Estimates, from a fitted model

For each compound: ML-estimated Debye temperature [kelvins]; ML-estimated formation enthalpy [eV/at.]; ML-estimated atomic volume [Å³ per atom]; ML-estimated bulk modulus B [GPa]
LaSi2IrN4 is 473 -1.16 12.4 177
AuMnTi is 273 -0.35 16.1 128
Hf3Pt2Ga6 is 274 -0.75 16.7 156
Te2Pt3Pb2 is 147 -0.33 23 67
As12CaTb4 is 275 -0.91 22 66
Br7Co2RbZn is 140 -1.07 29 14.9
NdScFe is 212 -0.09 23 54
NaNiO4V is 487 -2.08 11.9 82
Mo0.53Nb0.47Te2 is 181 -0.40 25 42.5
Os4P12Si is 513 -0.54 15.1 190
B2Ir3 is 302 -0.20 11.4 314
La6VRu2 is 150 -0.19 28 44.7
Mg2Pd9Sc is 293 -0.56 15.4 146
Pb1.21Bi0.79Pd (I4/mcm, tetragonal) is 150 -0.25 24 70
Ca12Hg3S2Se13 is 244 -1.81 26 52
MgSe2Ge is 267 -0.87 22 45.4
Mg0.4S0.6Mo2 is 344 -0.29 15.7 202
BeMg is 660 0.04 14.5 60
TlIn3 is 95.6 -0.05 27 37.6
As3Fe4Sr (Pnma, orthorhombic) is 295 -0.40 17.3 82
Cr6Ge6Tm is 468 -0.25 14.6 125
B2Ni3Tb is 499 -0.52 11.5 182
Zr0.6Ti0.4C is 765 -1.02 12.1 226
CaNi3P is 345 -0.67 13.9 122